Machine-learning estimates, not calculations

## SrHCl(001) [P4/nmm]/ZnP2(001) [P4_32_12] junction
surrogate r2SCAN+rVV10 results
work of interfacial separation: 0.19 J/m^2

## ZrRh3(100) [Pm-3m]/TiSi2(111) [Fddd] junction
surrogate r2SCAN+rVV10 results
work of interfacial separation: 5.02 J/m^2

## P-1 HfZrO4(110) [baddeleyite (110)] on P21/c ZrO2(110)
surrogate r2SCAN+rVV10 results
work of interfacial separation: 3.5 J/m^2

## TiAl3(001) [I4/mmm]/HfW2(100) [Fd-3m] junction
surrogate r2SCAN+rVV10 results
work of interfacial separation: 4.85 J/m^2

## Ni3P(110) [I-4]/Rh(111) [Fm-3m] junction
surrogate r2SCAN+rVV10 results
work of interfacial separation: 3.51 J/m^2

## IrO2(110) [P4_2/mnm]/ZrSi(111) [Cmcm] junction
surrogate r2SCAN+rVV10 results
work of interfacial separation: 3.51 J/m^2

## CdSe(110) [F-43m]/SrN2O6(110) [Pa-3] junction
surrogate r2SCAN+rVV10 results
work of interfacial separation: 0.28 J/m^2

## Pm-3m BaMoO3(100) on Fm-3m Co2MnSi(111)
surrogate r2SCAN+rVV10 results
work of interfacial separation: 2.95 J/m^2

## CuSe2(001) [Pnnm]/YOF(01-12) [R-3m] junction
surrogate r2SCAN+rVV10 results
remark: this method failed a lab check: work of separation
work of interfacial separation: 0.46 J/m^2

## LiCl(100) [Fm-3m]/SrBi2O4(100) [C2/m] junction
surrogate r2SCAN+rVV10 results
work of interfacial separation: 0.3 J/m^2

## VN(100) [Fm-3m]/CaZn2As2(10-11) [P-3m1] junction
surrogate r2SCAN+rVV10 results
remark: this method failed a lab check: work of separation
work of interfacial separation: 0.72 J/m^2

## Ba3MgNb2O9(11-20) [P-3m1]/BaTiF6(01-12) [R-3m] junction
surrogate r2SCAN+rVV10 results
work of interfacial separation: 1.61 J/m^2

## Ta2Si(211) [I4/mcm]/CrB(111) [Cmcm] junction
surrogate r2SCAN+rVV10 results
work of interfacial separation: 4.78 J/m^2

## Pm-3m SrHg(100) on P-6m2 NbN(10-10)
surrogate r2SCAN+rVV10 results
work of interfacial separation: 2.21 J/m^2

## AuSn(10-10) [P6_3/mmc]/V2AlC(10-10) [P6_3/mmc] junction
surrogate r2SCAN+rVV10 results
work of interfacial separation: 1.87 J/m^2

## TaRu(111) [P4/mmm]/LaNi2(111) [Fd-3m] junction
surrogate r2SCAN+rVV10 results
work of interfacial separation: 3.29 J/m^2